Predictions of a model fitted to DFT for materials that may not exist:

AlPO2S2 (C2) by ML-DFT (r2SCAN) => energy of cohesion 4.8 eV atom⁻¹